Note: every value here is a machine-learned estimate of the named method's result; none was calculated or measured. Some random noise has been added.

[ML-r2SCAN] The interface segregation energy for an interface between amorphous CaO and Si(001) containing an extra vanadium atom between lattice sites (remark: an idealized interface; a learned potential made the glass) is -2.63 eV.
For a dopant-vacancy complex of composition SeMgV in Si (Fd-3m), we find the ML-HSE06 vacancy-dopant cluster binding energy (amount by which the neutral cluster lies below all its isolated neutral parts) to be 5.08 eV.
Evaluating the association energy (energy released on pairing, with all species neutral) for one Ru atom in place of a host Si atom adjacent to the Zn-on-Si substitution in silicon with ML-HSE06 gives about 0.8 eV.
Modelling an interface between Mo3Ga and Si(001) containing B occupying one Si site (remark: an idealized interface) with ML-r2SCAN, one finds that the interfacial segregation energy is about -0.8 eV.
Using ML-HSE06, we find that the pair binding energy (neutral charge states, negative if unbound) for C substituting for Sb and substitutional Te on the Sb site in adjacent positions in the GaSb lattice is 1.08 eV.
Density functional theory with ML-HSE06 puts the defect-pair binding energy for a single Mo atom replacing Ti with the Ag_Sr substitutional defect as its nearest neighbour in tetragonal SrTiO3 (remark: all defects neutral) at 1.2 eV.
Applied to an extra Ru atom between lattice sites directly beside the Au interstitial in fluorite CaF2, ML-HSE06 gives the neutral-pair binding energy (positive when the pair is more stable than its separate neutral parts) as 4.08 eV.
The relaxed separation energy per unit area for NiAl(110)/Y-ended aluminium diboride-type YB2(0001) with Mg at 1/2 monolayer coverage between film and substrate (remark: this method has passed no lab check, and failed one on pairs that react), according to ML-r2SCAN+rVV10, is 2.40 J/m2.
Our ML-HSE06 estimate of the binding energy (separated minus paired, all defects neutral) for Zr substituting for Cd immediately neighbouring Br at a site normally held by Te in zinc-blende CdTe is 0.02 eV.
If ML-r2SCAN+rVV10 is used for the Co(0001)/monoclinic tungsten trioxide-type WO3(001) boundary decorated with 4.6 C atoms per square nanometre (remark: this method failed a lab check: a work of adhesion's change between two substrates), the resulting relaxed separation work is about 0.79 J/m2.
Modelling Pb(111) deposited over a sheet density of 9.6e14 C atoms per cm² on V-ended 211 MAX-type V2AlC(0001) (remark: this method has passed no lab check, and failed one on pairs that react) with ML-r2SCAN+rVV10, one finds that the relaxed work of separation is 1.5 J/m².
Within the ML-r2SCAN+rVV10 approximation, the work of separation (relaxed separated slabs minus the joined interface, per unit area, with the impurity on its preferred side) for Ag(001) on rutile-type IrO2(101) with 12.2 H atoms per square nanometre trapped beneath the film (remark: this method has passed no lab check, and failed one on pairs that react) takes the value 0.83 J/m².
Here the complex binding energy (sum of the two neutral formation energies minus that of the neutral pair) for the Na_Ge substitutional defect in the first coordination shell of one F atom in place of a host Ge atom in SiGe, ordered as zinc blende (the real alloy is random) is given by ML-HSE06 as 3.3 eV.
For reference, the ML-r2SCAN interface segregation energy for the Te-on-Si substitution located at the SiGe(110)/Zn boundary (remark: an idealized interface) is about -1.8 eV.
ML-r2SCAN+rVV10 predicts the work of separation for Al2O3(11-20) (corundum structure) coated with Ni(001), with 9.8e14 B atoms per square centimetre at the boundary (remark: this method failed a lab check: a work of adhesion's change between two substrates) to be 1.3 J/m2.
Going by ML-HSE06, the binding energy (cost of moving the two defects far apart, all species neutral) for the Mo interstitial in the first coordination shell of In substituting for Ga in zinc-blende GaSb should be 0.81 eV.
Note on the Si_B substitutional defect next to the Mg_B substitutional defect in BAs (F-43m): pairing energy (isolated neutral defects minus neutral pair, positive if bound) with ML-HSE06 is 2.0 eV.
The binding energy (separated minus paired, all defects neutral) that ML-HSE06 assigns to the nearest-neighbour configuration of one Co atom in place of a host W atom and a single Li adatom in monolayer WSe2 is 1.7 eV.
